Calculated results with some random noise added

{"compound": "HfO2", "space_group": "Pca21", "system": "nearest-neighbour configuration of Y on the Hf sublattice and Zr occupying one Hf site", "method": "approximate HSE06", "location of ε(+1/0) above the valence band edge [eV]": 0.56}